{"formula": "RhBe4Ga", "sg": "F-43m", "case": "(100) surface", "xc": "ML-r2SCAN", "work function [eV]": 4.50}